Machine-learning estimates for real and hypothetical materials:

According to ML-r²SCAN+rVV10 with HSE06 band edges, Sb on Ge's site in GeS2 in P21/c (remark: further charges may be stable) has a transition level above valence band (+1/0) of 1.7 eV.